amorphous Be0.9Ti0.1O1.1 on SiGe3 by ML-r²SCAN with hybrid band edges (remark: a learned potential made the glass; this method failed a lab check) => conduction band offset (Be0.9Ti0.1O1.1 relative to SiGe3) 2.41 eV
tetragonal Cu2FeInSe4 (P-4m2, No. 115) by ML-r2SCAN meta-GGA => shear modulus 22.6 GPa
BaSrTi2O6(110) [I4mm] [perovskite (100)] covered by AlInP2(100) [P-4m2] [zincblende (110)] by ML-r²SCAN+rVV10 with HSE06 band edges => valence band offset (AlInP2 relative to BaSrTi2O6) 2.50 eV
tetragonal BaW2O6 (P-421m, No. 113) by ML-r²SCAN+U => shear modulus 60 GPa
Zr18.1Al11.9Ga5.1Ti1.1O63.8 glass by ML-r²SCAN with HSE06's shift (remark: a learned potential made the glass; this method failed a lab check) => predicted Tauc-plot optical bandgap 4.91 eV
ZnS(110) [F-43m] covered by SnSe(100) [Pnma] by ML-r²SCAN+rVV10 with HSE06 band edges => valence band offset (SnSe relative to ZnS) 1.57 eV
C2/m MgMoO4(110) on P3221 SiO2(10-11), fit 2 by ML-r²SCAN+rVV10 with HSE06 band edges => valence band offset (MgMoO4 relative to SiO2) 0.67 eV
K3BrCl2 (Immm) by ML-HSE06 hybrid DFT => predicted band-gap energy 5.99 eV
trigonal In3B2AsSe6S3 (P3121, No. 152) by ML-r2SCAN meta-GGA => effective mass of electrons 0.59 m_0
Na4Pu2Np2Te9 (P-1) by ML-r²SCAN+rVV10 => ω_p 0.65 eV
tetragonal Ge5TeS9 (P-4, No. 81) by ML-r2SCAN meta-GGA => predicted band-gap energy 2.08 eV
film of RuGa on F-terminated diamond(110) by ML-r²SCAN with HSE06 band edges (remark: this method failed a lab check) => n-type SBH 0.97 eV
rhombohedral HfZr3Mo8 (R3m, No. 160) by ML-r2SCAN meta-GGA => ω_p 4.99 eV
orthorhombic dysprosium orthogallate (Fddd, No. 70), (131) slab by ML-r²SCAN+rVV10 (remark: 4f levels left out) => E_vac − E_VBM 6.38 eV
amorphous Nb0.69Si0.31O2.345 by ML-r²SCAN+rVV10 (remark: a learned potential made the glass) => Young modulus 60 GPa
tetragonal YMn2Sn5Te8 (I4/mmm, No. 139), (103) slab by ML-r2SCAN meta-GGA => E_ad of N using r²SCAN 1.17 eV